ML estimates for possibly hypothetical materials (not calculations):

Crystal, Theory, Remark, Work per unit area to separate the interface into two free surfaces [J/m^2]
orthorhombic Pt2Ge3 (001) grown on bcc W (110), ML-r2SCAN+rVV10, this method failed a lab check, 3.58
Pnma PtSi(011) on P4/mmm NbRu(110), ML-r2SCAN+rVV10, this method failed a lab check, 3.76
MAX-phase Ti2GaN (0001) grown on rhombohedral Bi2Te2Se (0001), ML-r2SCAN+rVV10, this method failed a lab check, 2.29
P63mc CdS(11-20) on Cmc21 SrBi2Ta2O9(100), ML-r2SCAN+rVV10, this method failed a lab check, 0.90
hexagonal ZnO (11-20) grown on cubic KMgF3 (100), ML-r2SCAN+rVV10, this method failed a lab check, 1.31
"PbFCl-type NdOCl (001) grown on monoclinic Ba3As14 (010), lattice match 2", ML-r2SCAN+rVV10, this method failed a lab check, 0.25
tetragonal WB (001) grown on cubic PbS (111), ML-r2SCAN+rVV10, this method failed a lab check, 0.71
"tetragonal ZrO2 (100) grown on tetragonal BaTe2 (101), lattice match 2", ML-r2SCAN+rVV10, this method failed a lab check, 0.93